A fitted model's guesses for known or invented materials (not calculations):

When a substitutional strontium impurity at the calcium site in brownmillerite Al2Ca2O5 (in the growth that favours it most) is calculated with ML-r2SCAN+rVV10 with HSE06 band edges (remark: further charges may be stable), the defect formation enthalpy with the Fermi energy at midgap is 0.44 eV.
When a CoSi2(110) contact to WSSe monolayer (S side down) is calculated with ML-r2SCAN+rVV10 with HSE06 band edges (remark: this method failed a lab check), the barrier height Φ_Bn is 0.58 eV.
We ran ML-r2SCAN meta-GGA on the (20-1) face of TaTi5N4 (No. 12) and found that its specific surface energy is 2.28 J m-2.
We ran ML-HSE06 hybrid DFT on HfBaGeO5 (No. 15) and found that its ΔE_f is -2.86 eV per atom.